Surrogate-model predictions

Within surrogate r2SCAN+rVV10, a film of P63/mmc Mo2GaC(0001) on C2/m TaSb2(001) is found to have an ideal work of separation of 4.45 J m⁻².